bilayer TiCu2S4 by ML-r²SCAN+rVV10 (remark: this method failed a lab check) => energy per unit area required to separate the layers 0.369 J/m²
Au₂Se₅ bilayer by ML-r²SCAN+rVV10 (remark: this method failed a lab check) => energy per unit area required to separate the layers 0.336 J/m²